Machine-learning estimates for materials that may not exist (not calculations):

## Br2Cl4Na2Pt (I4/mmm, tetragonal)
ML-r²SCAN+rVV10 results
electron band mass: 0.6 mₑ

## amorphous Al0.51Si0.36Sr0.13O1.62
ML-r²SCAN results
remark: a learned potential made the glass
zero-frequency dielectric constant: 7.0

## O9Si4Sr (P-6c2, hexagonal), Vac_O defect
ML-DD-RSH-CAM results
remark: further charges may be stable
(+/0) CTL above the VBM: 4.7 eV

## V10Ge6Si (P-31m), (0001) surface
ML-r²SCAN results
electron work function: 3.9 eV

## fcc copper, single silicon impurity atom
ML-r²SCAN results
enthalpy of dissolution of the solute from its elemental form: -0.2 eV

## Sn3AlS3 (tin aluminum sulfide) (P21/m, monoclinic)
ML-r²SCAN+rVV10 results
estimated E_gap: 0.0 eV

## amorphous Zr0.9Hf0.1O2/Ge interface
ML-r²SCAN with hybrid band edges, after melting in r²SCAN results
remark: this method failed a lab check
electron barrier from Ge into Zr0.9Hf0.1O2: 2.1 eV

## amorphous Si0.41Y0.31Sr0.28O1.57
ML-r²SCAN results
remark: a learned potential made the glass
formation energy per atom (ΔEf): -3.3 eV/atom

## cadmium titanate (R-3, rhombohedral)
ML-PBEsol+U results
static relative permittivity: 22

## zinc telluride (P63mc, hexagonal), Li_Zn defect
ML-HSE results
remark: further charges may be stable
(0/-) CTL above the VBM: 0.1 eV

## GeMg3O (Pnma, orthorhombic), O_Ge defect
ML-DD-RSH-CAM results
remark: further charges may be stable
(+/0) CTL above the VBM: 0.4 eV

## Al2Ba3FeO14V2Zn4 (Ima2, orthorhombic)
ML-r²SCAN+U and HSE06 results
static relative permittivity: 14

## amorphous Ga0.11Ge0.32As0.26Te0.09Se0.22
ML-HSE results
remark: a learned potential made the glass
estimated band gap excluding tail states: 1.6 eV

## C4Si3Te (Pmn21, orthorhombic), (010) surface plane
ML-r²SCAN+rVV10 results
ionization potential (IP): 4.9 eV

## rock-salt PPa
ML-GGA-PBEsol results
rigidity modulus: 67 GPa

## GaAsSb (81.25% Sb)/In0.6875Al0.125Ga0.1875As0.6875Sb0.3125 heterostructure (substrate: InP(001))
ML-HSE06+SOC results
remark: this method failed a lab check
electron barrier from GaAs0.1875Sb0.8125 into In0.6875Al0.125Ga0.1875As0.6875Sb0.3125: -0.5 eV

## MgPd6P (magnesium palladium phosphide) (R-3, rhombohedral), (10-14) surface plane
ML-r²SCAN results
electron work function: 4.6 eV

## amorphous zirconium silicon oxynitride (Si/(Zr+Si) = 0.42, N/(N+O) = 0.5)
ML-r²SCAN with HSE06's shift results
remark: a learned potential made the glass; this method failed a lab check
estimated Tauc gap: 3.4 eV

## Ru2Si on AlAs(001)
ML-r²SCAN results
interfacial energy: 1.1 J/m^2

## FeH32N6O12Te20 (P-1, triclinic)
ML-r²SCAN+rVV10 results
effective mass (holes): 10 mₑ

## InAlP (56.25% In)/AlGaSb (68.75% Al) heterostructure (substrate: Al0.5625Ga0.4375As(001))
ML-HSE06+SOC results
remark: this method failed a lab check
electron barrier from In0.5625Al0.4375P into Al0.6875Ga0.3125Sb: -0.2 eV

## AgMg2ScTe4 (I-42m)
ML-HSE results
ε∞: 5.7

## Ti6VN (R-3m), (10-110) surface
ML-r²SCAN results
E_surf: 2.1 J/m^2

## AlTaO3 (aluminum tantalum oxide) (R-3, rhombohedral), (0001) surface plane, from the bulk band edges
ML-HSE results
ionization potential (IP): 4.5 eV